Surrogate-model predictions

| Formula | Symmetry | System | Method | Result |
|---|---|---|---|---|
| 4H-SiC | P63mc | nearest-neighbor pair of an extra, interstitial Na atom and a Sn_Si substitution | ML-estimated HSE06 | binding energy (positive if they attract) (Fermi level at the valence band's top) 0.13 eV |
| ZnS | F-43m | Ga interstitial in charge state -1, zinc-blende | ML-predicted HSE06 | migration barrier 1.03 eV |